Learned estimates of DFT results for possibly hypothetical materials (not simulated directly)

When rhombohedral Ni3TiHf2(PO4)6 in R3, rhombohedral is calculated with ML-r²SCAN+U, the estimated direct band gap is 3.0 eV.
We ran ML-hybrid DFT (HSE06) on monoclinic SrHf5Mn3O17 in C2, monoclinic and found that its estimated direct band gap is 3.2 eV.
We ran ML-r²SCAN+U on RuPu2O6 in P21/c and found that its estimated direct band gap is 0.4 eV.
We ran ML-r²SCAN+U+rVV10 on rhombohedral CaNi4S8 in R-3m, rhombohedral and found that its estimated direct band gap is 0.5 eV.